Machine-learning estimates for real and hypothetical materials (not calculations).

Calculations on Y2HfO5 (Pbam, no. 55) with ML-r²SCAN+U yield a specific heat c_v at 298 K of 0.362 J/(g K). With ML-r²SCAN+rVV10, we obtain for yttrium oxysulfide (Ibam, no. 72) a specific heat c_v at 298 K of 0.430 J/(g K). With ML-DFT (r2SCAN), we obtain for ordered Sr0.5Ca0.5O (P4/mmm, no. 123) a specific heat c_v at 298 K of 0.547 J/(g K). With ML-r²SCAN+rVV10, we obtain for In2Sr4Te2S5 (P4/mbm, no. 127) a specific heat c_v at 298 K of 0.307 J/(g K). With ML-r²SCAN+U, we obtain for CoCaP2O7 (P-1, no. 2) a specific heat c_v at 298 K of 0.663 J/(g K). With ML-DFT (r2SCAN), we obtain for ordered Sr0.25Ca0.75F2 (Pm-3m, no. 221) a specific heat c_v at 298 K of 0.742 J/(g K). With ML-DFT (r2SCAN), we obtain for Li2GaAlS4 (I-4) a specific heat c_v at 298 K of 0.716 J/(g K). Calculations on Th2Ga4SiIr (P42/nmc) with ML-DFT (r2SCAN) yield a specific heat c_v at 298 K of 0.200 J/(g K). With ML-DFT (r2SCAN), we obtain for MgTa2O6 (Pmn21) a specific heat c_v at 298 K of 0.352 J/(g K). Calculations on YbPtGa5 (P4/mmm) with ML-DFT (r2SCAN) yield a specific heat c_v at 298 K of 0.232 J/(g K). Calculations on YPd2Ca (Fm-3m) with ML-DFT (r2SCAN) yield a specific heat c_v at 298 K of 0.282 J/(g K). With ML-DFT (r2SCAN), we obtain for CoCuNi4Ir4Ru3Pt3 (P4/nmm) a specific heat c_v at 298 K of 0.186 J/(g K). With ML-DFT (r2SCAN), we obtain for Ag4Li2Te3 (P3m1, no. 156) a specific heat c_v at 298 K of 0.260 J/(g K). Calculations on YRuPdGe2 (I-4m2) with ML-DFT (r2SCAN) yield a specific heat c_v at 298 K of 0.265 J/(g K). Calculations on BaAlGe5Pd (Cccm, no. 66) with ML-DFT (r2SCAN) yield a specific heat c_v at 298 K of 0.299 J/(g K). With ML-DFT (r2SCAN), we obtain for InNi5BaP2 (P4mm, no. 99) a specific heat c_v at 298 K of 0.339 J/(g K).